# ML estimates for possibly hypothetical materials (not calculations)

Rh2NiCa2 (Immm, No. 71) / ML-r2SCAN / interband contribution to ε_2 at 5 eV: 5.09
CdAl3MgSr3 (P-6m2, No. 187) / ML-r2SCAN / interband contribution to ε_2 at 5 eV: 3.31
In3Au4Ba2P (P-4m2, No. 115) / ML-r2SCAN / interband contribution to ε_2 at 5 eV: 5.81
InFeMg6 (P4/mmm, No. 123) / ML-r2SCAN / interband contribution to ε_2 at 5 eV: 1.89
BeCo3Sc2 (R-3m, No. 166) / ML-r2SCAN / interband contribution to ε_2 at 5 eV: 7.03
LaGdRh4Sn2 (P-6m2) / ML-r2SCAN / interband contribution to ε_2 at 5 eV: 7.70
Mo2Hf6Mn (C2/m, No. 12) / ML-r2SCAN / interband contribution to ε_2 at 5 eV: 10.4
NbTi4N (R3m, No. 160) / ML-r2SCAN / interband contribution to ε_2 at 5 eV: 9.0
AuNi2V2 (P4/mbm, No. 127) / ML-r2SCAN / interband contribution to ε_2 at 5 eV: 7.73
ordered Hf1.5Ti0.5N (Amm2, No. 38) / ML-r2SCAN / interband contribution to ε_2 at 5 eV: 7.12
Ir11Sn7Cu7InZn7Sc3 (Pmmm, No. 47) / ML-r2SCAN / interband contribution to ε_2 at 5 eV: 9.7
Zr3Sr2Ba2 (R-3m, No. 166) / ML-r2SCAN / interband contribution to ε_2 at 5 eV: 2.57
Mn10SrSiGeN (P3m1, No. 156) / ML-r2SCAN / interband contribution to ε_2 at 5 eV: 7.99
Ga4Nd8O9 (Pmma, No. 51) / ML-r2SCAN+rVV10 / interband contribution to ε_2 at 5 eV: 4.15
AuPdZr2C (P4/mmm, No. 123) / ML-r2SCAN / interband contribution to ε_2 at 5 eV: 9.1
Hf3Mg5 (Cmcm) / ML-r2SCAN / interband contribution to ε_2 at 5 eV: 5.08
ordered Sr0.5Ca0.5Au3 (Pm-3, No. 200) / ML-r2SCAN / interband contribution to ε_2 at 5 eV: 5.46
Pd9Si2 (Pnma) / ML-r2SCAN / interband contribution to ε_2 at 5 eV: 5.78
Sr2Mn4As3F2 (I4/mmm) / ML-r2SCAN / interband contribution to ε_2 at 5 eV: 6.68
Pt4Cu3 (C2/m) / ML-r2SCAN / interband contribution to ε_2 at 5 eV: 5.24
Fe8Ga9Y2B4 (R3m, No. 160) / ML-r2SCAN / interband contribution to ε_2 at 5 eV: 11.3
Ni3Pd (Pnma, No. 62) / ML-r2SCAN / interband contribution to ε_2 at 5 eV: 5.02
Ti2SrN3 (Immm, No. 71) / ML-r2SCAN / interband contribution to ε_2 at 5 eV: 7.66
ZnPdHg (P-62m, No. 189) / ML-r2SCAN / interband contribution to ε_2 at 5 eV: 4.86